Approximate values: calculated results with some random noise added.

Based on approximate HSE, the metastable (1-/2-) level relative to the valence band maximum for the Li-N pair (Li(Ga)–N(O)) in β-Ga2O3 is estimated at about 2.9 eV.
Approximate r²SCAN puts the segregation energy E_seg from the Si0.5Ge0.5 interior for B in place of Ge or Si at the interface of Si0.5Ge0.5 on Si(110) (1.19×10¹⁴ per cm²) (remark: the alloy is an ordered stand-in) at about 0.1 eV.
This section concerns C on N's site in beta-Si3N4 (P63/m), whose (0/1-) level relative to the valence band maximum in approximate PBE0 is 2.74 eV.
The approximate HSE data give the E_m (3D) for interstitial vanadium diffusion in Ge (q=+2, unpaired electrons: 3) as about 1.1 eV.
The table lists the approximate HSE metastable (5+/4+) level's depth below the conduction band minimum for the N-Ta pair (N(O)–Ta(Hf)) in o-HfO2 (No. 29) as about 5.98 eV.
Note on the B-C pair (B(Ga)–C(N)) in GaN: pairing energy (neutral pair from neutral constituents, positive = bound) with approximate HSE is 0.2 eV.
